Estimated by a model fitted to DFT

Task: estimate the ML-estimated r²SCAN+rVV10 result for ZrC(100) grown on Mo₃Ge(100).
Answer: W_sep 2.72 J m⁻²

Task: estimate the ML-estimated r²SCAN+rVV10 result for Pt₂Ge₃(100) grown on PtTe(0001).
Answer: W_sep 1.32 J m⁻²

Q: What does ML-estimated r²SCAN+rVV10 give for Cu₃Sn(021) grown on Hf₃Al₃C₅(0001)?
A: The W_sep is 2.59 J m⁻².

Q: What does ML-estimated r²SCAN+rVV10 give for In(001) grown on BaSnO₃(100) (remark: this method failed a lab check: work of separation)?
A: The W_sep is 1.33 J m⁻².

Q: What does ML-estimated r²SCAN+rVV10 give for HoRh(111) grown on RuGa₂(001) (remark: this method failed a lab check: work of separation)?
A: The W_sep is 3.45 J m⁻².

Task: estimate the ML-estimated r²SCAN+rVV10 result for ZnF₂(100) grown on TeO₂(101).
Answer: W_sep 0.6 J m⁻²

Q: What does ML-estimated r²SCAN+rVV10 give for ZrGe(001) grown on ZrRu(100)?
A: The W_sep is 3.85 J m⁻².

Q: What does ML-estimated r²SCAN+rVV10 give for WC(11-20) grown on B₁₃C₂(0001)?
A: The W_sep is 5.42 J m⁻².

Task: estimate the ML-estimated r²SCAN+rVV10 result for TiN(100) grown on Os(10-10).
Answer: W_sep 3.08 J m⁻²

Task: estimate the ML-estimated r²SCAN+rVV10 result for LaZn(110) grown on Pt(111).
Answer: W_sep 4.19 J m⁻²

Task: estimate the ML-estimated r²SCAN+rVV10 result for the CuAu(101)/rhenium trioxide-structured ReO₃(110) interface (remark: this method has passed no lab check, and failed one on pairs that react).
Answer: W_sep 0.56 J m⁻²

Q: What does ML-estimated r²SCAN+rVV10 give for Pm-3m MgPd(100) on Fm-3m Ir(100)?
A: The W_sep is 4.21 J m⁻².

Q: What does ML-estimated r²SCAN+rVV10 give for MgF₂(101) grown on PbSb₂O₆(11-20)?
A: The W_sep is 0.84 J m⁻².

Q: What does ML-estimated r²SCAN+rVV10 give for Pnma Nb2C(201) on Fm-3m Pb(111)?
A: The W_sep is 2.37 J m⁻².

Q: What does ML-estimated r²SCAN+rVV10 give for P63/mcm Y5Si3(10-10) on Im-3m Li(100)?
A: The W_sep is 1.5 J m⁻².

Q: What does ML-estimated r²SCAN+rVV10 give for Y₃Ge₅(001) grown on NaCl(100) (remark: this method failed a lab check: work of separation)?
A: The W_sep is 0.3 J m⁻².

Task: estimate the ML-estimated r²SCAN+rVV10 result for TaAs₂(10-1) grown on Co₂FeAl(111).
Answer: W_sep 3.17 J m⁻²

Task: estimate the ML-estimated r²SCAN+rVV10 result for LiPb(10-11) grown on Pt₂Si(101).
Answer: W_sep 2.33 J m⁻²

Q: What does ML-estimated r²SCAN+rVV10 give for Bi(0001) grown on CoCr₂O₄(111) (remark: this method failed a lab check: work of separation)?
A: The W_sep is 0.68 J m⁻².

Q: What does ML-estimated r²SCAN+rVV10 give for NbAs(101) grown on TaSe₃(001)?
A: The W_sep is 1.34 J m⁻².

Task: estimate the ML-estimated r²SCAN+rVV10 result for Co₂MnAl(111) grown on Hf₂S(0001).
Answer: W_sep 4.69 J m⁻²

Q: What does ML-estimated r²SCAN+rVV10 give for FeP₂(101) grown on BaO(100)?
A: The W_sep is 1.09 J m⁻².

Q: What does ML-estimated r²SCAN+rVV10 give for AgAlS₂(110) grown on Ca₂Sn(001)?
A: The W_sep is 1.24 J m⁻².

Q: What does ML-estimated r²SCAN+rVV10 give for Pm-3m NdCd(110) on I4/mcm Ir3Si(101)?
A: The W_sep is 3.75 J m⁻².